Surrogate-model predictions

baddeleyite-type hafnium oxide, Sn–B defect pair (Sn$_{\mathrm{Hf}}$–B$_{\mathrm{Hf}}$) / ML-DFT-HSE06 / binding energy (positive if they attract) (B_Hf(-1) + Sn_Hf(0) → B_Hf–Sn_Hf(-1)): 0.27 eV